Calculated results with some random noise added

| Formula | Symmetry | Case | Method | Remark | Result |
|---|---|---|---|---|---|
| baddeleyite-type HfO2 | - | complex of a Ba atom occupying a Hf site and a Cu atom at an interstitial site | approximate HSE06 | - | CBM-referenced depth of ε(+2/+1) 5.05 eV |
| zinc-blende InP | - | complex of S substituting for P and a vacancy on the P site | approximate HSE06 | - | fixed-charge binding energy (q = +2) 0.02 eV |
| α-quartz SiO2 | P3221 | nearest-neighbour configuration of one H atom in an interstitial position and the B-on-Si substitution | approximate HSE06 | - | reaction energy gain for B_Si(-1) + H_i(+1) → B_Si–H_i(0) 2.73 eV |
| 4H-SiC | - | one H atom in an interstitial position directly beside a single Ge atom replacing Si | approximate HSE06 | - | charge transition level (+1/-1) below the conduction band minimum 1.36 eV |
| bixbyite In2O3 | Ia-3 | Mg_In-Mg_In complex | approximate HSE06 | - | complex binding energy with E_F at mid-gap 0.1 eV |
| Hf0.5Zr0.5O2 in hafnia's polar orthorhombic form, with Hf and Zr in alternate (001) planes | - | Al-on-Zr substitution next to Al occupying one Zr site | approximate HSE06 | the host may rearrange around Al_Zr–Al_Zr(0); the host may rearrange around Al_Zr(+1) | binding energy (Fermi level at the host's own trapped hole's level) 0.96 eV |
| wurtzite GaN | - | Fe at a site normally held by Ga as a nearest neighbour of the In-on-Ga substitution | approximate HSE06 | - | energy released by the reaction Fe_Ga(0) + In_Ga(0) → Fe_Ga–In_Ga(0) -0.06 eV |
| ZnTe | F-43m | substitutional Li on the Zn sublattice diffusing with a Zn vacancy, q = -3, zinc-blende | approximate r2SCAN | The guest and the vacancy have formal charges of one sign, so they may repel, and be kept together only by the definition | kinetic barrier to long-range diffusion (in all three dimensions) 1.07 eV |